{"compound": "Fddd RuAl2(001)/Fm-3m BaO(100) heterojunction", "method": "ML-r2SCAN+rVV10 with HSE06 band edges", "valence offset (film less substrate) [eV]": 2.84}
{"compound": "tetragonal Rb5IO6", "space_group": "I-4", "method": "ML-r2SCAN", "hole mass [m_e]": 15.7}
{"compound": "Ti2NbCN2", "space_group": "R-3m", "system": "(01-18) surface", "method": "ML-r2SCAN", "adsorption energy of H by r2SCAN [eV]": 0.03}
{"compound": "Sc2PdCsBiHf", "space_group": "I212121", "method": "ML-HSE06", "formation energy [eV per atom]": -0.47}